ML estimates for possibly hypothetical materials.

We ran ML-r²SCAN+D4 on the (010) facet of ordered Hg0.5Zn0.5Se (space group C2/c) and found that its ionisation energy is 5.87 eV.